Within ML-r2SCAN shifted to the HSE06 gap, InNi2SbZr2 [I-42d] is found to have an α at 589 nm (direct transitions only) of 46.8 per μm.
Co7Hf [P4/mmm] was studied in ML-r2SCAN, where its fraction of incident sunlight absorbed by an opaque specimen equals 36.5 %.